Rough figures, taken from calculations and perturbed at random.

If you need the E(Ge site, bulk Si₀.₂₅Ge₀.₇₅) − E(main interface site) for Al in place of Ge or Si at the interface of Ge on Si0.25Ge0.75(001) (1.59×10¹⁴ per cm²) (remark: the alloy is an ordered stand-in), approximate DFT-r2SCAN gives 0.2 eV.
The approximate DFT-HSE06 E_bind for neutral defects (energy cost of separating the pair) for the (Fe_Ga–Li_Ga) defect complex in beta-Ga₂O₃ (C2/m) is 0.2 eV.
Going by approximate r2SCAN+rVV10 with HSE06 band edges, the conduction band discontinuity ΔEc (positive if higher in BaZnOS) for the BaZnOS(010)/InSbS₃(001) heterojunction should be about 1.31 eV.
Modelling beryllium occupying Ge or Si lattice sites at the interface of Si₀.₅Ge₀.₅ on (111)-oriented silicon (areal density 1.95 × 10¹⁴ cm⁻²) (remark: the alloy is an ordered stand-in) with approximate DFT-HSE06, one finds that the segregation energy relative to bulk silicon is -0.62 eV.
Turning to B migration by the vacancy mechanism in InP (F-43m, zinc-blende, on In's site, paired with a vacancy of In, charge -3), the approximate DFT-r2SCAN peak energy of the highest guest-atom jump amounts to 2.7 eV.
The short answer is that the approximate r2SCAN+rVV10 with HSE06 band edges valence band discontinuity ΔEv (positive if higher in AlAs) for F-43m AlAs(110) on F-43m Li2AgSb(110) is -1.83 eV.
For the (Sn_Hf–Ti_Hf) defect complex in monoclinic HfO₂, approximate DFT-r2SCAN gives the ΔE relative to the closest pair (lowest found, q = 0, d = 4.54 Å) as -0.02 eV.
We report the approximate DFT-r2SCAN single-vacancy formation energy for diffusion of molybdenum-site zirconium via molybdenum vacancies in Mo as 2.76 eV.
The approximate DFT-HSE06 data give the interfacial segregation energy relative to bulk Si₀.₇₅Ge₀.₂₅ for Sb in place of Ge or Si at the interface of Si0.75Ge0.25 on Si(110) (1.19×10¹⁴ per cm²) (remark: the alloy is an ordered stand-in) as about 0.07 eV.
We report the approximate DFT-r2SCAN site energy w.r.t. the main interface site (substituting for As, 1st GaAs atomic layer) for selenium occupying the arsenic site at the boundary between the AlAs layer and the underlying GaAs(001) (areal density 1.56 × 10¹⁴ cm⁻²) as about -0.01 eV.
In the case of diffusion of nickel-site gold via nickel vacancies in fluorite-type NiSi₂ (Fm3̄m) (remark: In r2SCAN the search met a form with two or more host atoms on other elements' sites, 3.1 eV under the path's top), the peak energy of the highest guest-atom jump from approximate DFT-r2SCAN is 1.05 eV.
Using approximate DFT-r2SCAN, we find that the segregation energy relative to bulk germanium for H_i at the Ge/Si(111) heterointerface (areal density 1.95 × 10¹⁴ cm⁻²) is about 0.00 eV.
In the approximate DFT-r2SCAN description of the (F_O–Nb_Hf) defect complex in baddeleyite-type HfO₂, the ΔE relative to the closest pair (lowest found, q = +2, d = 3.92 Å) is about -0.07 eV.
The approximate DFT-HSE06 E_bind for neutral defects (energy cost of separating the pair) for Ge on Zr's site next to Hf on Zr's site in monoclinic ZrO2 (P21/c) is -0.14 eV.
For the migration barrier for 3D percolation for diffusion of titanium-site niobium via titanium vacancies in rock-salt TiC (Fm3̄m) (remark: The search reached its limit of time before it had tried every likely hop, so a lower path is likelier than usual; The C atoms round a vacancy of Ti can bond to each other in many ways, of which a search meets only some), the approximate DFT-r2SCAN value is 7.16 eV.
Result for diffusion of scandium-site hafnium via scandium vacancies in bixbyite Sc₂O₃ (Ia3̄, q=-2), approximate DFT-r2SCAN level, migration barrier for 3D percolation: about 3.35 eV.
For the HgCdO₂(111̄)/La₂SiO₅(100) heterojunction, approximate r2SCAN+rVV10 with HSE06 band edges gives the conduction band discontinuity ΔEc (positive if higher in HgCdO₂) as -4.5 eV.
